Within ML-r²SCAN, amorphous Al25Y9.8Si4.3O60.9 (remark: a learned potential made the glass) is found to have a predicted band gap including tail states of 4.33 eV. The (31-1) surface of Zr4Al2S [C2/m] was studied in ML-r²SCAN, where its surface energy per unit area equals 1.49 J m-2. AgGd2S3Cl [P21/m] was studied in ML-r²SCAN, where its compression modulus equals 56 GPa. Within ML-r²SCAN+U, Mg2NbO6Sc [R3] is found to have an orientation-averaged linear expansion coefficient α(300 K) of 8.0 10⁻⁶/K. the (0001) Cu3ISn4 surface [P-3m1] was studied in ML-r²SCAN, where its surface energy per unit area equals 0.05 J m-2. Within ML-r²SCAN, CdSe2 [Pa-3] is found to have an electronic contribution to the dielectric constant of 8.9. Within ML-r²SCAN, the (2 0 1) F6NO2Pt surface [Cmmm] is found to have a surface energy per unit area of 0.16 J m-2. L21 Co2FeAl (111) deposited on tetragonal TeO2 (100) was studied in ML-r²SCAN+rVV10 with HSE06 band edges (remark: this method failed a lab check), where its electron barrier height equals 1.88 eV. K2N4O3 [P-421m] was studied in ML-HSE06, where its electronic contribution to the dielectric constant equals 2.41. Within ML-r²SCAN+rVV10 with HSE06 band edges, tetragonal Cs2HgO2 (001) covered by cubic CdSe (100) is found to have a valence band discontinuity ΔEv (positive if higher in CdSe) of 0.74 eV. Within ML-r²SCAN, AuInTa6 [Pm-3] is found to have a compression modulus of 200 GPa. Within ML-HSE06 + SOC, Si0.15625Ge0.84375/ZnSe on Si0.34375Ge0.65625(001) (remark: this method failed a lab check) is found to have a conduction band discontinuity ΔEc (positive if higher in ZnSe) of -0.04 eV. F2Mg7O22Si8 [Ccce] was studied in ML-r²SCAN, where its hole mass equals 7.2 m0. Within ML-r²SCAN+rVV10, the Rh (001)/Al-terminated 211 MAX-structured Ti2AlN (0001) interface (remark: this method failed a lab check) is found to have a separation work of 5.47 J m-2. amorphous FeCoGaP (atomic ratio Fe:Co:Ga:P = 58:21:3:18) was studied in ML-r²SCAN (remark: a learned potential made the glass), where its E_form equals -0.11 eV per atom. Within ML-r²SCAN+rVV10, Li9NbSe12Ta2 [P21/c] (at T = 300 K) is found to have an isotopically pure κph of 0.79 W/mK. Within ML-r²SCAN, the (0001) Cu3Ga3Nb5Ti surface [P63/mmc] is found to have an electron work function of 3.89 eV. Si0.71875Ge0.28125/Si0.6875Ge0.3125 on GaAs(001) was studied in ML-HSE06 + SOC (remark: this method failed a lab check), where its conduction band discontinuity ΔEc (positive if higher in Si0.6875Ge0.3125) equals 0.04 eV. Ga5LaPu8SrZn5 [Cmc21] was studied in ML-r²SCAN, where its compression modulus equals 53 GPa. The (010) surface of Ag2HgSiSeS3 [Cm] was studied in an ML model of the study of adsorption in HSE06 (starting from r²SCAN's structures), where its O adsorption energy (HSE06) equals 1.23 eV. the (0 1 0) GaLa3O6 surface [Cmc21] (from the bulk band edges) was studied in ML-HSE06, where its valence band maximum below the vacuum level equals 6.55 eV. Fe3Ni3Pt5RhZn5 [Cm] was studied in ML-r²SCAN, where its compression modulus equals 193 GPa. Within ML-r²SCANh, AsFeGeP [I212121] (remark: without LO-TO splitting) is found to have a highest Γ-point phonon frequency of 384 cm^-1. B2MnO6Pb2 [C2/m] was studied in ML-r²SCAN+U, where its hole mass equals 5.1 m0.